Estimates for ideal, clean interfaces

## TiSi2 (021) (Cmcm) on tetragonal TiAlN2 (001) [rock salt (100)]
ML-estimated r²SCAN+rVV10 results
interfacial work of separation: 2.13 J m⁻²

## trigonal La2O2Se (01-11) on rhombohedral RbSmSe2 (10-11)
ML-estimated r²SCAN+rVV10 results
interfacial work of separation: 0.67 J m⁻²